{"compound": "ZrVSi on CdSe(0001)", "method": "ML-DFT-r2SCAN", "interfacial energy [J/m2]": -0.44}
{"compound": "Ca5Si3 on BAs(001)", "method": "ML-DFT-r2SCAN", "interfacial energy [J/m2]": -0.45}